Values estimated by a neural network for real and hypothetical materials.

ML-r2SCAN shifted to the HSE06 gap predicts that BiLi2IO6 [P21/c, no. 14] has an efficiency of an ideal solar cell 0.5 μm thick by direct absorption of 0.4 %.

ML-r2SCAN shifted to the HSE06 gap gives Al8Ba4TeO19 [P21212, no. 18] an efficiency of an ideal solar cell 0.5 μm thick by direct absorption of 0.0 %.

ML-r2SCAN+rVV10 shifted to the HSE06 gap gives ScS2Br2 [C2/m, no. 12] an efficiency of an ideal solar cell 0.5 μm thick by direct absorption of 9.4 %.

ML-r2SCAN shifted to the HSE06 gap gives cesium pertechnetate [I41/amd, no. 141] an efficiency of an ideal solar cell 0.5 μm thick by direct absorption of 0.0 %.

ML-r2SCAN shifted to the HSE06 gap gives PdCdO3 [R-3, no. 148] an efficiency of an ideal solar cell 0.5 μm thick by direct absorption of 7.0 %.

ML-r2SCAN+U shifted to the HSE06 gap gives Bi9Co3Lu3TmO24 [Cm, no. 8] an efficiency of an ideal solar cell 0.5 μm thick by direct absorption of 4.9 %.

ML-r2SCAN shifted to the HSE06 gap gives Cd2Tl2O3 [P21/c, no. 14] an efficiency of an ideal solar cell 0.5 μm thick by direct absorption of 21.3 %.

ML-r2SCAN+rVV10 shifted to the HSE06 gap gives C28H34Cl4Cu2V4O2 [P1] an efficiency of an ideal solar cell 0.5 μm thick by direct absorption of 2.1 %.

ML-r2SCAN+U shifted to the HSE06 gap gives RhYbSr3O6 [R-3c, no. 167] an efficiency of an ideal solar cell 0.5 μm thick by direct absorption of 1.6 %.

ML-r2SCAN+rVV10 shifted to the HSE06 gap gives C8H18BrNO2SZn [P-1, no. 2] an efficiency of an ideal solar cell 0.5 μm thick by direct absorption of 0.0 %.

ML-r2SCAN+U+rVV10 shifted to the HSE06 gap predicts that VMo7Br16Cl8 [Cm] has an efficiency of an ideal solar cell 0.5 μm thick by direct absorption of 20.8 %.

ML-r2SCAN+U shifted to the HSE06 gap predicts that Sr6CeZrSi4O18 [P1] has an efficiency of an ideal solar cell 0.5 μm thick by direct absorption of 0.1 %.

ML-r2SCAN+rVV10 shifted to the HSE06 gap predicts that KTl2InF6 [R-3] has an efficiency of an ideal solar cell 0.5 μm thick by direct absorption of 0.0 %.

ML-r2SCAN+rVV10 shifted to the HSE06 gap predicts that MnCa2P2 [Ibam, no. 72] has an efficiency of an ideal solar cell 0.5 μm thick by direct absorption of 18.0 %.

ML-r2SCAN+rVV10 shifted to the HSE06 gap gives Sr6P3N [R-3, no. 148] an efficiency of an ideal solar cell 0.5 μm thick by direct absorption of 19.3 %.

ML-r2SCAN+rVV10 shifted to the HSE06 gap predicts that TlEr2RbCs4Br12 [P-4m2, no. 115] has an efficiency of an ideal solar cell 0.5 μm thick by direct absorption of 0.0 %.

ML-r2SCAN shifted to the HSE06 gap predicts that Y2TeO6 [P42/mnm] has an efficiency of an ideal solar cell 0.5 μm thick by direct absorption of 0.0 %.

ML-r2SCAN+rVV10 shifted to the HSE06 gap gives C2H7MgO8P [P21/c, no. 14] an efficiency of an ideal solar cell 0.5 μm thick by direct absorption of 0.0 %.

ML-r2SCAN+rVV10 shifted to the HSE06 gap gives SnBr5 [C2/c] an efficiency of an ideal solar cell 0.5 μm thick by direct absorption of 9.1 %.

ML-r2SCAN shifted to the HSE06 gap predicts that WErN3 [P21/m, no. 11] has an efficiency of an ideal solar cell 0.5 μm thick by direct absorption of 7.0 %.

ML-r2SCAN shifted to the HSE06 gap predicts that MoAlSbO6 [P-31c, no. 163] has an efficiency of an ideal solar cell 0.5 μm thick by direct absorption of 17.6 %.

ML-r2SCAN shifted to the HSE06 gap gives Zn2O2Cl6 [P-1, no. 2] an efficiency of an ideal solar cell 0.5 μm thick by direct absorption of 1.2 %.

ML-r2SCAN+rVV10 shifted to the HSE06 gap predicts that N6H13InO3 [P1, no. 1] has an efficiency of an ideal solar cell 0.5 μm thick by direct absorption of 0.0 %.

ML-r2SCAN shifted to the HSE06 gap gives NbLiGeO5 [C2/c, no. 15] an efficiency of an ideal solar cell 0.5 μm thick by direct absorption of 0.1 %.

ML-r2SCAN+rVV10 shifted to the HSE06 gap gives PaHg2AgBr6 [P-3m1, no. 164] an efficiency of an ideal solar cell 0.5 μm thick by direct absorption of 18.4 %.

ML-r2SCAN shifted to the HSE06 gap gives Zr2AcLiN4 [Cmcm, no. 63] an efficiency of an ideal solar cell 0.5 μm thick by direct absorption of 15.3 %.

ML-r2SCAN+rVV10 shifted to the HSE06 gap gives Re3Cs2Si3Se11 [C2/m, no. 12] an efficiency of an ideal solar cell 0.5 μm thick by direct absorption of 16.5 %.

ML-r2SCAN+rVV10 shifted to the HSE06 gap gives AcCe2K3S6 [C2/m, no. 12] an efficiency of an ideal solar cell 0.5 μm thick by direct absorption of 1.5 %.

ML-r2SCAN shifted to the HSE06 gap predicts that K3GaF6 [C2/c] has an efficiency of an ideal solar cell 0.5 μm thick by direct absorption of 0.0 %.

ML-r2SCAN shifted to the HSE06 gap gives Sc3CuO5 [P21/c, no. 14] an efficiency of an ideal solar cell 0.5 μm thick by direct absorption of 0.3 %.

ML-r2SCAN+U shifted to the HSE06 gap gives W7TiY7SiO32 [P1, no. 1] an efficiency of an ideal solar cell 0.5 μm thick by direct absorption of 19.7 %.

ML-r2SCAN+U+rVV10 shifted to the HSE06 gap predicts that AlLiCs2Br6 [P-3m1, no. 164] has an efficiency of an ideal solar cell 0.5 μm thick by direct absorption of 0.0 %.